Machine-learning estimates, not calculations

estimated r2SCAN+rVV10 gives CuInS2(110) [I-42d] with a SrTl(110) [Pm-3m] overlayer (remark: this method failed a lab check: work of separation) a work per unit area to separate the interface into two free surfaces of 1.58 J/m^2.

estimated r2SCAN+rVV10 gives C(0001) [P63/mmc] with a NiSi2(110) [Fm-3m] overlayer a work per unit area to separate the interface into two free surfaces of 0.35 J/m^2.

estimated r2SCAN+rVV10 gives PtSn2(110) [Fm-3m] with a RuAl(110) [Pm-3m] overlayer a work per unit area to separate the interface into two free surfaces of 2.59 J/m^2.

estimated r2SCAN+rVV10 gives Ir3Ge7(110) [Im-3m] with a LaS(100) [Fm-3m] overlayer a work per unit area to separate the interface into two free surfaces of 1.75 J/m^2.

estimated r2SCAN+rVV10 predicts that Mg(0001) on ZnWO4(010) (wolframite structure) (remark: this method failed a lab check: a work of adhesion's change between two substrates) has a reversible work per unit area to separate the interface into two free surfaces of 1.09 J/m^2.

estimated r2SCAN+rVV10 gives CdTe(110) [F-43m] with a Hf5Te4(110) [I4/m] overlayer (remark: this method failed a lab check: work of separation) a work per unit area to separate the interface into two free surfaces of 0.48 J/m^2.

estimated r2SCAN+rVV10 gives R-3m AgScO2(01-12) on Pn-3m SiC2N4(100) a work per unit area to separate the interface into two free surfaces of 0.9 J/m^2.

estimated r2SCAN+rVV10 gives Cu(111) on SrF2(111) (fluorite structure) (remark: this method failed a lab check: a work of adhesion's change between two substrates) a reversible work per unit area to separate the interface into two free surfaces of 0.45 J/m^2.

estimated r2SCAN+rVV10 gives the N-terminated Ta2N(−12−11) (ε-Fe2N type)–Mo(110) interface (remark: this method has passed no lab check, and failed one on pairs that react) a reversible work per unit area to separate the interface into two free surfaces of 4.35 J/m^2.

estimated r2SCAN+rVV10 predicts that Ta2GaC(0001) [P63/mmc] with a PtSi(011) [Pnma] overlayer has a work per unit area to separate the interface into two free surfaces of 3.9 J/m^2.

estimated r2SCAN+rVV10 predicts that Nb3Se4(10-10) [P63/m] with a Fe3Al(111) [Fm-3m] overlayer has a work per unit area to separate the interface into two free surfaces of 2.16 J/m^2.

estimated r2SCAN+rVV10 gives Pa-3 FeS2(100) on P-4m2 Ga2AsP(001) [zincblende (100)] a work per unit area to separate the interface into two free surfaces of 1.25 J/m^2.